These calculated values have been blurred a little, so none is exact.

For the F_O–Hᵢ center in corundum (Al₂O₃), the approximate hybrid DFT (HSE06) binding energy Eb (neutral pair from neutral constituents, positive if bound) is 4.30 eV.
For the Fe_Ga–P_N center in α-GaN, the binding energy Eb (neutral pair from neutral constituents, positive if bound) at the approximate hybrid DFT (HSE06) level of theory is about 0.44 eV.
Q: What is the approximate hybrid DFT (HSE06) binding energy Eb (neutral pair from neutral constituents, positive if bound) for the Ca_Al–V_N center in wurtzite AlN (P6₃mc)? A: 4.8 eV.
Modelling the F_O–V_Mg center in MgO (Fm-3m) with approximate hybrid DFT (HSE06), one finds that the binding energy Eb (neutral pair from neutral constituents, positive if bound) is 6.6 eV.
Our approximate hybrid DFT (HSE06) estimate of the binding energy Eb (neutral pair from neutral constituents, positive if bound) for the Cl_S–Na_Zn center in zinc blende ZnS (F-43m) is about 3.77 eV.
The approximate hybrid DFT (HSE06) number for the binding energy Eb (neutral pair from neutral constituents, positive if bound) of the N_C–P_Si center in 4H-SiC is 0.93 eV.
The approximate hybrid DFT (HSE06) data give the binding energy Eb (neutral pair from neutral constituents, positive if bound) for the Zn_Ga–Zn_Ga center in cubic GaSb as -0.51 eV.
This section concerns the Hf_Al–Si_Al center in rhombohedral LaAlO₃ (R-3c), whose binding energy Eb (neutral pair from neutral constituents, positive if bound) in approximate hybrid DFT (HSE06) is -0.5 eV.
Method: approximate hybrid DFT (HSE06); property: binding energy Eb (neutral pair from neutral constituents, positive if bound); structure: the C_O–V_O center in ordered Hf₀.₅Zr₀.₅O₂ (Pc, long-range-ordered alloy); value: 2.91 eV.
Evaluating the binding energy Eb (neutral pair from neutral constituents, positive if bound) for Si on In's site next to interstitial H in bixbyite In2O3 (Ia-3) with approximate hybrid DFT (HSE06) gives 0.3 eV.
Estimated binding energy Eb (neutral pair from neutral constituents, positive if bound) for the Li_Mg–Ti_Mg center in periclase (MgO) (approximate hybrid DFT (HSE06)): about 5.42 eV.
Next is C on Ga's site next to a vacancy of N in wurtzite GaN (P63mc) (remark: C_Ga–v_N can rearrange into a lower defect), where approximate hybrid DFT (HSE06) puts the binding energy Eb (neutral pair from neutral constituents, positive if bound) at 1.9 eV.
What does approximate hybrid DFT (HSE06) give for the binding energy Eb (neutral pair from neutral constituents, positive if bound) of the W_Hf–Y_Zr center in ordered Hf₀.₅Zr₀.₅O₂ (Pc, long-range-ordered alloy)? 3.2 eV.
As for the Si_As–V_B center in zinc blende BAs, the binding energy Eb (neutral pair from neutral constituents, positive if bound) with approximate hybrid DFT (HSE06) comes out at 0.75 eV.
